Estimated by a model fitted to DFT

FeB-type TiB(101) with a Ce(111) overlayer was studied in ML-predicted r²SCAN+rVV10 (remark: this method has passed no lab check, and failed one on pairs that react), where its W_sep equals 3.5 J/m².